Estimated by a model fitted to DFT

monoclinic hafnium dioxide, defect pair of boron on the hafnium site and potassium on the hafnium site / surrogate HSE06 (remark: shallow levels aren't counted) / transition level ε(2-/3-) measured from the VBM: 2.44 eV
4H-SiC (space group P63mc), N on C's site next to Sn on C's site / estimated HSE06 (remark: shallow levels aren't counted) / transition level ε(2+/+) measured from the VBM: 0.26 eV
corundum (aluminium oxide), defect pair of lithium on the aluminum site and niobium on the aluminum site / ML-HSE06 (remark: shallow levels aren't counted) / transition level ε(+/0) measured from the VBM: 0.68 eV